Estimated by a model fitted to DFT

monoclinic gallium oxide (100) grown on cubic germanium telluride (100) was studied in ML-estimated r2SCAN+rVV10, where its work of separation per unit area equals 0.42 J/m2.
Pm-3m MgPd(110) on Pm-3m PdCu3(111) was studied in ML-estimated r2SCAN+rVV10, where its work of separation per unit area equals 3.01 J/m2.
Fm-3m ZrB12(111) on Im-3m W(110) was studied in ML-estimated r2SCAN+rVV10, where its work of separation per unit area equals 6.42 J/m2.
tetragonal CuAu(001) grown on CsCl-type YbIn(100) was studied in ML-estimated r2SCAN+rVV10, where its work of separation per unit area equals 2.79 J/m2.
B2 TbMg(110) grown on monoclinic lutetium niobate (010) was studied in ML-estimated r2SCAN+rVV10 (remark: this method failed a lab check: work of separation), where its work of separation per unit area equals 1.44 J/m2.
Within ML-estimated r2SCAN+rVV10, cubic Ir3Ge7(100) grown on hexagonal niobium nitride (10-10) is found to have a work of separation per unit area of 2.07 J/m2.
perovskite SrBiO3(011) grown on hexagonal molybdenum ditelluride (0001) was studied in ML-estimated r2SCAN+rVV10, where its work of separation per unit area equals 0.28 J/m2.
anti-ThCr2Si2-type La2BiO2(101) grown on orthorhombic Ru5Si3(110) was studied in ML-estimated r2SCAN+rVV10, where its work of separation per unit area equals 2.31 J/m2.
monoclinic Nb2Se3(10-1) grown on cubic lithium sulfide (110) was studied in ML-estimated r2SCAN+rVV10 (remark: this method failed a lab check: work of separation), where its work of separation per unit area equals 0.39 J/m2.
Within ML-estimated r2SCAN+rVV10, the thallium(0001)–alumina(0001) (corundum structure) interface (remark: this method failed a lab check: a work of adhesion's change between two substrates) is found to have an interface separation energy of 0.64 J/m2.
fcc platinum(100) grown on cubic cesium fluoride (110) was studied in ML-estimated r2SCAN+rVV10 (remark: this method failed a lab check: work of separation), where its work of separation per unit area equals 0.61 J/m2.
Within ML-estimated r2SCAN+rVV10, B2 VTc(110) grown on cuprite cuprous oxide (110) (remark: this method failed a lab check: work of separation) is found to have a work of separation per unit area of 2.91 J/m2.
Within ML-estimated r2SCAN+rVV10, cubic lanthanum tristannide (110) grown on orthorhombic Ca3GeO(121) (remark: this method failed a lab check: work of separation) is found to have a work of separation per unit area of 1.38 J/m2.
I41/amd Mo2N(001) on I4/mmm In(001) was studied in ML-estimated r2SCAN+rVV10, where its work of separation per unit area equals 2.01 J/m2.
Within ML-estimated r2SCAN+rVV10, the Al3Sc(111)–potassium magnesium fluoride (110) (cubic perovskite type) interface (remark: this method failed a lab check: a work of adhesion's change between two substrates) is found to have an interface separation energy of 0.54 J/m2.
Fm-3m Pt(110) on P6/mmm HfB2(11-20) was studied in ML-estimated r2SCAN+rVV10, where its work of separation per unit area equals 5 J/m2.
rhombohedral strontium cyanamide (01-12) grown on rhombohedral praseodymium aluminate (01-12) was studied in ML-estimated r2SCAN+rVV10, where its work of separation per unit area equals 1.2 J/m2.
Within ML-estimated r2SCAN+rVV10, orthorhombic Pd3B(010) grown on ε-GaSe(0001) (remark: this method failed a lab check: work of separation) is found to have a work of separation per unit area of 0.92 J/m2.
hexagonal NbAu2(11-20) grown on hexagonal molybdenum mononitride (10-10) was studied in ML-estimated r2SCAN+rVV10, where its work of separation per unit area equals 3.39 J/m2.
Within ML-estimated r2SCAN+rVV10, cubic iron rhodium (111) grown on hexagonal zirconium diboride (0001) is found to have a work of separation per unit area of 4.67 J/m2.
R-3m Bi2Te2S(0001) on P63/mmc WS2(0001) was studied in ML-estimated r2SCAN+rVV10, where its work of separation per unit area equals 0.26 J/m2.
Within ML-estimated r2SCAN+rVV10, cubic iron rhodium (100) grown on trigonal magnesium chloride (0001) (remark: this method failed a lab check: work of separation) is found to have a work of separation per unit area of 0.47 J/m2.
Within ML-estimated r2SCAN+rVV10, tetragonal dicobalt boride (110) grown on tetragonal tin(101) is found to have a work of separation per unit area of 3.31 J/m2.
Within ML-estimated r2SCAN+rVV10, Pb(001) on OsO2(110) (rutile structure) (remark: this method has passed no lab check, and failed one on pairs that react) is found to have an interface separation energy of 1.36 J/m2.
Pm-3m BaMoO3(110) on Fd-3m Fe3O4(110) was studied in ML-estimated r2SCAN+rVV10, where its work of separation per unit area equals 2.88 J/m2.
Fm-3m TbAs(100) on P42/mnm GeO2(100) was studied in ML-estimated r2SCAN+rVV10 (remark: this method failed a lab check: work of separation), where its work of separation per unit area equals 1 J/m2.
Within ML-estimated r2SCAN+rVV10, perovskite Ti3AlC(110) grown on tetragonal CoGa3(100) is found to have a work of separation per unit area of 3.96 J/m2.
Within ML-estimated r2SCAN+rVV10, tetragonal copper(I) sulfide (100) grown on L-Mg2NF(101) is found to have a work of separation per unit area of 0.88 J/m2.
Within ML-estimated r2SCAN+rVV10, hexagonal magnesium(0001) grown on rhombohedral HgIn(10-14) is found to have a work of separation per unit area of 1.31 J/m2.
tetragonal Bi2OS2(001) grown on tetragonal InGaAs2(001) [zincblende (100)] was studied in ML-estimated r2SCAN+rVV10, where its work of separation per unit area equals 0.58 J/m2.
Within ML-estimated r2SCAN+rVV10, Co(0001) on LiYF4(112) (scheelite structure) (remark: this method failed a lab check: a work of adhesion's change between two substrates) is found to have an interface separation energy of 0.57 J/m2.
Within ML-estimated r2SCAN+rVV10, Pnnm PtGe2(110) on Fm-3m PaN(100) is found to have a work of separation per unit area of 2.04 J/m2.